Surrogate-model predictions

[ML-r²SCAN+rVV10] P6/mmm TaB2(10-12) on P4/nmm ZrS(001): work of separation W_sep = 2 J/m^2